Estimates from a network trained on simulations for materials that may not exist (not simulated directly).

Compound	Space group	Case	Functional	Remark	Result
KNiNbS₄	P4₂/mnm	-	ML-r2SCAN+rVV10	-	bulk modulus K 22.1 GPa
crystalline Hf₃TiN₄ deposited on amorphous HfO₂, interfacial oxygen 4.5 nm⁻²	-	-	ML-DFT (r2SCAN)	a learned potential made the glass	work of separation with slabs frozen at the interface geometry 5.34 J/m^2
Zn3BeTe4	P-43m	(100) surface	an ML model of the study of adsorption in HSE06 (starting from r2SCAN's structures)	-	HSE06 adsorption energy of O 1.00 eV
1T-PdTe₂(0001)/GaN(0001) [P6₃/mmc] interface	-	-	ML-r2SCAN+rVV10 with HSE06 band edges	this method failed a lab check	barrier height Φ_Bn 1.00 eV